amorphous W46B42Sr12 by ML-r2SCAN (remark: a learned potential made the glass) => mass density 11.1 g/cc
CoSe (2L) by ML-r2SCAN+rVV10 (remark: this method failed a lab check) => reversible work of separation per unit interface area 0.38 J/m²
amorphous aluminum germanium tin oxide (Al₀.₄₄Ge₀.₃₇Sn₀.₁₉O₁.₇₈) by ML-r2SCAN+rVV10 (remark: a learned potential made the glass) => formation energy per atom -2.3 eV per atom
amorphous titanium aluminum oxide (Ti₀.₅₅Al₀.₄₅O₁.₇₇₅) by ML-r2SCAN (remark: a learned potential made the glass) => static relative permittivity 19